A fitted model's guesses for real and hypothetical materials (not calculations).

Within ML-r²SCAN+rVV10, SbSeI [Pnma] (T = 300 K) is found to have a lattice thermal conductivity κ_pure of isotopically pure material of 1.11 W/mK.
Ba2TiTa2O6(BO3)2 [R-3] was studied in ML-r²SCAN, where its mean κ_lat at 300 K with no phonon–isotope scattering (r2SCAN phonon BTE) equals 2.80 W/mK.
Within ML-r²SCAN+rVV10, YBiS₃ [P2₁/m] (T = 300 K) is found to have a lattice thermal conductivity κ_pure of isotopically pure material of 3.09 W/mK.
Ti₃InBi₂SbO₁₂ [P3̄] was studied in ML-r²SCAN, where its mean κ_lat at 300 K with no phonon–isotope scattering (r2SCAN phonon BTE) equals 2.37 W/mK.
Within ML-r²SCAN, Sr3Cu2Mn2As4 [P-3m1] (at 300 K) is found to have a lattice thermal conductivity κ_pure of isotopically pure material of 4.4 W/mK.
HfVRhAl [F4̄3m] (temperature: 300) was studied in ML-r²SCAN, where its mean κ_lat at 300 K with no phonon–isotope scattering (r2SCAN phonon BTE) equals 12.7 W/mK.
NaP4N7 [C2/c] (at 300 K) was studied in ML-r²SCAN, where its lattice thermal conductivity κ_pure of isotopically pure material equals 19.4 W/mK.
Within ML-r²SCAN, CsGeON [Pca21] is found to have a mean κ_lat at 300 K with no phonon–isotope scattering (r2SCAN phonon BTE) of 2.82 W/mK.
K₄Zn₇Ge₆Sb₁₀ [R3m] was studied in ML-r²SCAN, where its mean κ_lat at 300 K with no phonon–isotope scattering (r2SCAN phonon BTE) equals 0.96 W/mK.
ScAl₂N₃ [P6₃mc] (temperature: 300) was studied in ML-r²SCAN, where its mean κ_lat at 300 K with no phonon–isotope scattering (r2SCAN phonon BTE) equals 82 W/mK.
Within ML-r²SCAN, Lu₄SiGeC₈N₁₂ [Pna2₁] (temperature: 300) is found to have a mean κ_lat at 300 K with no phonon–isotope scattering (r2SCAN phonon BTE) of 1.30 W/mK.
FeNbO₂F₄ [Pc] (T = 300 K) was studied in ML-r²SCAN+U, where its lattice thermal conductivity κ_pure of isotopically pure material equals 2.83 W/mK.
Sr₃TaO₅ [P2₁] (T = 300 K) was studied in ML-r²SCAN, where its lattice thermal conductivity κ_pure of isotopically pure material equals 1.79 W/mK.
Within ML-r²SCAN+rVV10, Ba3Ga2Te4 [C2/m] (at 300 K) is found to have a lattice thermal conductivity κ_pure of isotopically pure material of 1.28 W/mK.
Within ML-r²SCAN+rVV10, RbBaHgSb [F4̄3m] is found to have a mean κ_lat at 300 K with no phonon–isotope scattering (r2SCAN phonon BTE) of 0.60 W/mK.
Within ML-r²SCAN+rVV10, Li₈ThSe₆ [R3̄] (T = 300 K) is found to have a lattice thermal conductivity κ_pure of isotopically pure material of 2.55 W/mK.
KGd(CO₃)₂ [P3m1] (temperature: 300) was studied in ML-r²SCAN, where its mean κ_lat at 300 K with no phonon–isotope scattering (r2SCAN phonon BTE) equals 1.14 W/mK.
Sr₁₂Mg₂NiO₁₈ [P2₁2₁2₁] (T = 300 K) was studied in ML-r²SCAN+U, where its lattice thermal conductivity κ_pure of isotopically pure material equals 2.12 W/mK.
Within ML-r²SCAN, Ag₂ScBO₄ [I4̄] (T = 300 K) is found to have a lattice thermal conductivity κ_pure of isotopically pure material of 1.55 W/mK.
Zn₆InSb₄I₃ [R3] (temperature: 300) was studied in ML-r²SCAN+rVV10, where its mean κ_lat at 300 K with no phonon–isotope scattering (r2SCAN phonon BTE) equals 1.15 W/mK.
CaNd₂O₄ [Fd3̄m] (T = 300 K) was studied in ML-r²SCAN, where its lattice thermal conductivity κ_pure of isotopically pure material equals 10.7 W/mK.
PdO₂ [P6₃mc] (T = 300 K) was studied in ML-r²SCAN+rVV10, where its lattice thermal conductivity κ_pure of isotopically pure material equals 153 W/mK.
Within ML-r²SCAN, AlSi2C2N [Pmn21] (at 300 K) is found to have a lattice thermal conductivity κ_pure of isotopically pure material of 271 W/mK.
Within ML-r²SCAN+U, YbNiO₃ [P2₁/c] (T = 300 K) is found to have a lattice thermal conductivity κ_pure of isotopically pure material of 6.2 W/mK.